According to ML-r2SCAN+rVV10 with HSE06 band edges, orthorhombic Na2S5(110) grown on cubic BaO(100) has a VBO (film relative to the substrate) of -0.68 eV.
At the ML-r2SCAN level, Ta3W3Ni4 (Amm2, #38) shows an estimated E_gap of 0.00 eV.
At the ML-r2SCAN+rVV10 level, CuHgH16N10Cl10 (P3_2, #145) shows an estimated E_gap of 1.16 eV.
At the ML-r2SCAN level, AlZn8Au3 (Fmm2, #42) shows a Drude plasma energy ħΩ_p of 6.42 eV.